Neural-network predictions for possibly hypothetical materials

Within ML-r²SCAN, MnMoO4 (space group P2/c, no. 13) is found to have an ionic permittivity of 12.6. Ba2ScFeO6 (space group P63/mcm) was studied in ML-r2SCAN+U and HSE06, where its ionic permittivity equals 20.2. Within ML-r2SCAN and r2SCAN+rVV10, LaBSe2 (space group Cm, no. 8) is found to have an ionic permittivity of 6.9. RaAg2HfSe4 (space group I-43m, no. 217) was studied in ML-r2SCAN and r2SCAN+rVV10, where its ionic permittivity equals 3.88. Within ML-r2SCAN and HSE06, GdLuTl6O12 (space group C2, no. 5) is found to have an ionic permittivity of 11.7. Within ML-r2SCAN and r2SCAN+rVV10, Rb2PdS2 (space group Immm, no. 71) is found to have an ionic permittivity of 3.22. ThV3O8 (space group P1, no. 1) was studied in ML-r2SCAN+U and HSE06, where its ionic permittivity equals 17.0. CdC5OTaH5Br2 (space group C2/c, no. 15) was studied in ML-r2SCAN and r2SCAN+rVV10, where its ionic permittivity equals 1.88.